# Machine-learning estimates for known or invented materials (not calculations)

crystal, symmetry, system, method, remark, result
"CdHf/a-HfO₂, with 7 O/nm² at the interface", -, -, ML-r2SCAN meta-GGA, a learned potential made the glass; this method failed a lab check, effective work function 3.76 eV
PdMoHf₄, #123, -, ML-r2SCAN meta-GGA, -, plasma energy 4.29 eV
CdZnSb₄TeSe, #83, -, ML-HSE06 hybrid DFT, -, estimated band-gap energy 0.81 eV
Ta₃Ag/a-Al₂O₃, -, -, ML-r2SCAN meta-GGA, a learned potential made the glass; this method failed a lab check, effective work function 3.88 eV
bilayer HfNI, -, -, ML-r2SCAN+rVV10, this method failed a lab check, W_sep 0.277 J/m²
glassy (Al₂O₃)₀.₃₂₆(GeO₂)₀.₅₁₉(Sc₂O₃)₀.₁₅₆, -, -, ML-r2SCAN meta-GGA, a learned potential made the glass, per-atom formation energy -2.84 eV/atom
Zn₃MgO₄, #8, Hᵢ, ML-DD-RSH-CAM, further charges may be stable, (1+/0) CTL above the VBM 4.48 eV
face-centered cubic vanadium, -, dilute Cu impurity, ML-r2SCAN meta-GGA, -, ΔH_sol (elemental solute reference) 0.22 eV
rhombohedral LaCuO₂(01-12)/tetragonal Ca₄P₂O(001), -, -, ML-r2SCAN+rVV10, this method failed a lab check, ideal work of separation 0.92 J/m²
MgSc₃C, #221, -, ML-DFT (PBEsol), -, electron-phonon resistivity at 300 K 67 μΩ·cm
ZnNb₂Ta, #123, -, ML-r2SCAN meta-GGA, -, estimated band-gap energy 0.00 eV
HfNbSe4, P2/m, "neutral Hf vacancy, Hf-rich", ML-r2SCAN+rVV10, -, energy of formation 5.09 eV
Ag₂Rb₂SiS₄, #15, -, ML-r2SCAN meta-GGA, -, electronic dielectric permittivity εel (r2SCAN meta-GGA) 4.28
In₀.₆₈₇₅Ga₀.₃₁₂₅P/In₀.₈₇₅Ga₀.₁₂₅As heterojunction on a (001) InAs substrate, -, -, ML-HSE06 + spin-orbit coupling, this method failed a lab check, valence-band edge of the first layer above that of the second layer -0.13 eV
U₄Cd₄Ag₁₁SbTe₂₀, #81, -, ML-HSE06 hybrid DFT, -, estimated band-gap energy 0.95 eV
Zr2TiN3, Cccm, -, ML-r2SCAN meta-GGA, -, plasma energy 6.48 eV